ML-DFT-r2SCAN gives Ag1 La1 Sn2 (P4/mmm) a rigidity modulus of 29.4 GPa.